Surrogate-model predictions

When a Cd–W defect pair (Cd_Hf–W_Hf) in monoclinic HfZrO4 (HZO) [Pc, No. 7] (ordered alloy) is calculated with ML-estimated HSE, the binding energy (positive if they attract) (between neutral defects) is 5.36 eV. We ran ML-predicted HSE on a Pd–Na defect pair (Pd_Si–Na_i) in 4H-silicon carbide and found that its binding energy (positive if they attract) (Fermi level at the conduction band's bottom) is 1.37 eV. We ran surrogate HSE on a Cl–Te defect pair (Cl_O–Te_O) in cubic Cu2O (cuprous oxide) [Pn-3m, No. 224] and found that its binding energy (positive if they attract) (Cl_O(+1) + Te_O(0) → Cl_O–Te_O(+1)) is 0.1 eV. When Zr on Hf's site next to interstitial C in HfSiO4 [I41/amd] is calculated with estimated HSE (remark: shallow levels aren't counted), the transition level above valence band (-1/-2) is 4.67 eV. When interstitial vanadium diffusion in rutile tin dioxide (q = +2) is calculated with surrogate HSE, the migration barrier is 0.99 eV. We ran ML-predicted HSE on a Fe–W defect pair (Fe_Zn–W_In) in monoclinic InGaZnO4 (IGZO) [P2/m, No. 10] (ordered alloy) (remark: shallow levels aren't counted) and found that its transition level above valence band (+3/+2) is 1.92 eV. We ran surrogate HSE on a Be–Nb defect pair (Be_Sr–Nb_Sr) in tetragonal strontium titanate [I4/mcm, No. 140] and found that its binding energy (positive if they attract) (Be_Sr(0) + Nb_Sr(+1) → Be_Sr–Nb_Sr(+1)) is 0.17 eV. When interstitial Ga diffusion in bulk 2H-tungsten disulfide (q = +1) is calculated with ML-r²SCAN, the migration barrier is 1.32 eV. When interstitial S diffusion in corundum alumina (q = 0) is calculated with ML-HSE, the migration barrier is 1.51 eV. When a Nb–vacancy defect pair (Nb_Zn–V_Se) in sphalerite zinc selenide is calculated with ML-estimated HSE, the binding energy (positive if they attract) (Nb_Zn(+1) + v_Se(0) → Nb_Zn–v_Se(+1)) is 0.5 eV. When the As–vacancy pair moving on the Ni sublattice in orthorhombic nickel monosilicide is calculated with ML-r²SCAN, the migration barrier is 2.33 eV. When a Na–F defect pair (Na_Si–F_i) in alpha-quartz silica is calculated with surrogate HSE (remark: shallow levels aren't counted), the transition level above valence band (-1/-2) is 3.08 eV. We ran surrogate HSE on an Al–Cu defect pair (Al_Mg–Cu_Mg) in periclase (magnesium oxide) (remark: shallow levels aren't counted) and found that its transition level above valence band (+1/0) is 3.26 eV. We ran estimated HSE on an As–Na defect pair (As_Si–Na_i) in diamond cubic silicon (remark: shallow levels aren't counted) and found that its transition level above valence band (+2/0) is 0.87 eV. When I on N's site next to a vacancy of N in BN [F-43m] is calculated with ML-estimated HSE, the binding energy (positive if they attract) (Fermi level at mid-gap) is 0.37 eV. When Cl on O's site next to S on O's site in bixbyite In2O3 [Ia-3] is calculated with surrogate HSE, the binding energy (positive if they attract) (Cl_O(+1) + S_O(+4) → Cl_O–S_O(+5)) is -0.87 eV. When Si on Ga's site next to interstitial Cr in wurtzite GaN [P63mc] is calculated with estimated HSE (remark: shallow levels aren't counted), the transition level above valence band (+2/+1) is 2.16 eV. When Al on Hf's site next to Ni on Hf's site in monoclinic HfO2 [P21/c] is calculated with estimated HSE, the binding energy (positive if they attract) (Al_Hf(0) + Ni_Hf(0) → Al_Hf–Ni_Hf(0)) is 0.98 eV. When a Ge–Te defect pair (Ge_Ga–Te_As) in CuAu-I ordered As2GaIn [P-4m2, No. 115] (ordered alloy) is calculated with ML-predicted HSE, the binding energy (positive if they attract) (between neutral defects) is -0.47 eV. We ran ML-r²SCAN on interstitial Au diffusion in diamond-cubic germanium (q = +1) and found that its migration barrier is 0.19 eV. We ran ML-estimated HSE on a Ba–Na defect pair (Ba_Zr–Na_Zr) in monoclinic zirconia [P21/c, No. 14] and found that its binding energy (positive if they attract) (between neutral defects) is 2.39 eV. We ran ML-estimated HSE on a Te–vacancy defect pair (Te_O–V_La) in A-lanthanum oxide and found that its binding energy (positive if they attract) (Te_O(+2) + v_La(-1) → Te_O–v_La(+1)) is 4.85 eV. We ran ML-predicted HSE on an As–Re defect pair (As_Mo–Re_Mo) in 2H-molybdenum disulfide and found that its binding energy (positive if they attract) (between neutral defects) is 1.14 eV. When In on Si's site next to Pt on Si's site in zinc-blende SiGe [F-43m] (an ordered alloy) is calculated with ML-HSE (remark: shallow levels aren't counted), the transition level above valence band (+1/0) is 0.18 eV. When a Zn–O defect pair (Zn_Ga–O_i) in monoclinic gallium oxide is calculated with ML-estimated HSE (remark: shallow levels aren't counted), the transition level above valence band (-1/-3) is 3.7 eV. When a Ga–Ge defect pair (Ga_Sc–Ge_Sc) in cubic scandium oxide is calculated with surrogate HSE, the binding energy (positive if they attract) (Ga_Sc(-2) + Ge_Sc(-1) → Ga_Sc–Ge_Sc(-3)) is 0.05 eV. We ran ML-predicted HSE on a Ca–In defect pair (Ca_Al–In_Al) in wurtzite aluminum nitride and found that its binding energy (positive if they attract) (Ca_Al(+1) + In_Al(0) → Ca_Al–In_Al(+1)) is -0.02 eV. When the Pd–vacancy pair moving on the N sublattice in WC-type tantalum nitride is calculated with surrogate r²SCAN, the migration barrier is 4.71 eV. When F on O's site next to Nb on Zr's site in ZrSiO4 [I41/amd] is calculated with ML-estimated HSE, the binding energy (positive if they attract) (F_O(+1) + Nb_Zr(0) → F_O–Nb_Zr(+1)) is 0.15 eV. We ran surrogate HSE on a N–Zn defect pair (N_O–Zn_Y) in cubic yttrium oxide [Ia-3, No. 206] and found that its binding energy (positive if they attract) (N_O(+3) + Zn_Y(-1) → N_O–Zn_Y(+2)) is 2.83 eV. When Be on Al's site next to Ca on Al's site in rhombohedral LaAlO3 [R-3c] is calculated with ML-estimated HSE (remark: shallow levels aren't counted), the transition level above valence band (+1/0) is 0.6 eV. We ran ML-predicted HSE on a Mn–Sc defect pair (Mn_Cd–Sc_Cd) in cubic cadmium telluride and found that its binding energy (positive if they attract) (Mn_Cd(-1) + Sc_Cd(+1) → Mn_Cd–Sc_Cd(0)) is 0.35 eV.